Estimated by a model fitted to DFT

Q: What does estimated r2SCAN+rVV10 give for cubic LaRh2(100) on top of cubic SrTe(100) (remark: this method failed a lab check: work of separation)?
A: The ideal work of separation is 1.15 J/m^2.

Q: What does estimated r2SCAN+rVV10 give for cubic Ni3Si(111) on top of orthorhombic SrCaGe(001) (remark: this method failed a lab check: work of separation)?
A: The ideal work of separation is 2.03 J/m^2.

Q: What does estimated r2SCAN+rVV10 give for cubic TmIn3(110) on top of cubic CdTe(100) (remark: this method failed a lab check: work of separation)?
A: The ideal work of separation is 1.11 J/m^2.

Q: What does estimated r2SCAN+rVV10 give for rhombohedral As(0001) on top of monoclinic Co2Al9(101)?
A: The ideal work of separation is 1.44 J/m^2.